Within ML-HSE06 with spin–orbit coupling, InP/Zn0.875Mg0.125S0.3125Te0.6875 on InP(001) (remark: this method failed a lab check) is found to have a valence-band edge of InP above that of Zn$_{0.875}$Mg$_{0.125}$S$_{0.3125}$Te$_{0.6875}$ of -0.18 eV. Within ML-HSE06 with spin–orbit coupling, an InSb/GaSb heterostructure, pseudomorphic on InAs$_{0.625}$Sb$_{0.375}$(001) (remark: this method failed a lab check) is found to have a valence-band edge of InSb above that of GaSb of 0.10 eV.